Cd (0001)–single-layer HfSe₂ interface by ML-r2SCAN+rVV10 → unrelaxed work of separation W_sep 0.52 J m⁻²